These calculated values have been blurred a little, so none is exact

Crystal	Case	Functional	Remark	Result
polar orthorhombic HfO2	Ti_Hf + V_Hf complex, q = -4	approximate r2SCAN	-	migration enthalpy (along [0 0 1]) 2.44 eV
β-Ga2O3	complex of Al at a Ga site and a Ca_Ga substitution	approximate HSE06	-	binding energy with the Fermi level at the conduction band's bottom 0.02 eV
4H-SiC	complex of N substituting for C and a single Cl atom replacing C at nearest-neighbour separation	approximate HSE06	-	binding energy of the 0 complex 0.87 eV
α-Al2O3	Ca_Al-Ga_Al pair	approximate HSE06	some electrons of Ca_Al–Ga_Al(-3) may be the host's own; some electrons of Ga_Al(-2) may be the host's own	defect-pair binding energy for Ca_Al(-1) + Ga_Al(-2) → Ca_Al–Ga_Al(-3) -0.66 eV